Rough figures, taken from calculations and perturbed at random

When one N atom in place of a host O atom in the first coordination shell of the N_O substitutional defect in theta-Al2O3 is calculated with approximate HSE06, the binding energy of the neutral pair is 2.31 eV.
We ran approximate HSE06 on N in place of one B atom beside Be at a B site in h-BN (space group P63/mmc) and found that its neutral-state association energy is 2.55 eV.
When Bi substituting for Si and the Au-on-Si substitution on neighbouring sites in Si-I is calculated with approximate HSE06, the binding energy (positive if they attract) (Au_Si(0) + Bi_Si(+1) → Au_Si–Bi_Si(+1)) is -0.03 eV.
When Be on the Al sublattice and the Be_Al substitutional defect on neighbouring sites in 2H-AlN is calculated with approximate HSE06 (remark: the host may rearrange around Be_Al–Be_Al(+1)), the defect-pair binding energy for Be_Al(0) + Be_Al(0) + h⁺ → Be_Al–Be_Al(+1) is 1.31 eV.
When a vacant Sn site beside N on the O site in α-SnO is calculated with approximate HSE06, the binding energy (positive if they attract) (N_O(-1) + v_Sn(-2) → N_O–v_Sn(-3)) is -1.37 eV.
We ran approximate HSE06 on the H interstitial with Ga substituting for Ti as its nearest neighbour in rutile (TiO2) (remark: sensitive to the host's soft mode) and found that its binding energy (attraction positive) for Ga_Ti(-1) + H_i(0) → Ga_Ti–H_i(-1) is 0.37 eV.
We ran approximate HSE06 on C on As's site next to Se on As's site in zinc-blende GaAs and found that its binding energy (positive if they attract) (Fermi level at mid-gap) is 0.63 eV.
We ran approximate HSE06 on an interstitial H atom in the first coordination shell of Ti occupying one Hf site in zircon-type HfSiO4 and found that its binding energy (positive if they attract) (between neutral defects) is 2.7 eV.